Properties predicted by machine learning for possibly hypothetical materials

| crystal | symmetry | system | functional | remark | result |
|---|---|---|---|---|---|
| Ta(110) on LaB6(111) (calcium hexaboride structure) | - | - | ML-r2SCAN+rVV10 | this method failed a lab check | work of separation 3.30 J/m² |
| crystalline OsRh on amorphous HfO2 with 7 O/nm² between them | - | - | ML-r2SCAN | a learned potential made the glass | unrelaxed work of separation 1.59 J/m² |
| monolayer antimonene contacted by NiSi$_{2}$(110) | - | - | ML-r2SCAN+rVV10 with HSE06 band edges | this method failed a lab check | electron barrier 0.77 eV |
| Ba$_{2}$Zn$_{5}$In$_{3}$ | P$\bar{4}$m2 | (101) surface | ML-r2SCAN | - | work function 3.16 eV |
| Ti$_{5}$Te$_{2}$Bi | Pmmn | - | ML-r2SCAN | - | plasma frequency 1.98 eV |
| ruthenium containing dissolved thallium at 550 kelvin | - | - | ML-r2SCAN | - | free energy of segregation to grain boundaries -0.97 eV |
| Tl(0001) on SnO$_{2}$(101) (rutile structure) | - | - | ML-r2SCAN+rVV10 with HSE06 band edges | - | electron barrier -0.25 eV |
| WSi3 on amorphous Al2O3 | - | - | ML-r2SCAN | a learned potential made the glass; this method failed a lab check | effective work function 4.19 eV |
| FeBe$_{4}$ | Im$\bar{3}$m | - | ML-r2SCAN, quasi-harmonic to first order | - | mean linear thermal expansion at 300 K by r2SCAN 10.3 10⁻⁶/K |
| Ho$_{2}$Rh$_{3}$Ge | R$\bar{3}$m | germanium–rhodium anti-site defect pair, charge: 0 | ML-r2SCAN | - | energy to exchange two nearby atoms 1.41 eV |
| K$_{2}$B$_{3}$C$_{3}$ | P321 | (02$\bar{2}$1) surface | ML-r2SCAN | - | adsorption energy of F by r2SCAN -2.21 eV |
| Ni(001) on B-terminated ScB$_{2}$(11$\bar{2}$1) (aluminium diboride structure) | - | - | ML-r2SCAN+rVV10 | this method failed a lab check | work of separation 4.89 J/m² |
| film of Nb$_{2}$AlC(0001) on B(10$\bar{1}$1) | - | - | ML-r2SCAN+rVV10 with HSE06 band edges | this method failed a lab check | electron barrier 1.22 eV |
| SiO$_{2}$/HfO$_{2}$ (amorphous, oxide dipole layer with Eu/Gd = 50/50) | - | - | ML-r2SCAN | a learned potential made the glass; this method failed a lab check; the HfO2 is largely crystalline | threshold shift -0.451 V |
| Y$_{2}$Nb$_{2}$C$_{3}$ | C2/m | (010) surface | ML-RPBE | - | adsorption energy of H by RPBE -1.03 eV |
| In0.125Ga0.875As0.125Sb0.875/In0.1875Al0.8125Sb on GaSb(001) | - | - | ML-HSE06 + spin-orbit coupling | this method failed a lab check | electron barrier from the first layer into the second 0.66 eV |
| Ca$_{2}$AlO$_{2}$(AsO$_{4}$) | Cmc2$_{1}$ | - | ML-r2SCAN | - | static permittivity 8.2 |
| Al$_{0.1875}$Ga$_{0.8125}$P/In$_{0.125}$Al$_{0.875}$P grown on GaAs(001) | - | - | ML-HSE06 + spin-orbit coupling | this method failed a lab check | electron barrier from the first layer into the second -0.19 eV |
| Mg2ErSbO6 | Pna21 | - | ML-r2SCAN | - | hole mass 7.0 m_e |
| amorphous SiO2/HfO2 with an oxide layer of 50% Dy and 50% Lu, at 3.6×10¹⁴ cations/cm² | - | - | ML-r2SCAN | a learned potential made the glass; this method failed a lab check; the HfO2 is largely crystalline | threshold shift -0.309 V |
| BaPbTi$_{2}$O$_{6}$ | I4mm | - | ML-r2SCANh | - | static permittivity 74 |
| Nb$_{2}$MnRh$_{9}$ | P4/mmm | (104) surface | an ML model of the study of adsorption in HSE06+D4 (starting from r2SCAN's structures) | - | adsorption energy of H by HSE06+D4 -0.98 eV |
| CaSr$_{4}$O$_{5}$ | C2/m | calcium–strontium anti-site defect pair, charge: 0 | ML-r2SCAN | - | energy to exchange two nearby atoms 0.00 eV |
| Ce3Ga2 | P-1 | - | ML-r2SCAN | - | energy of formation -0.48 eV/atom |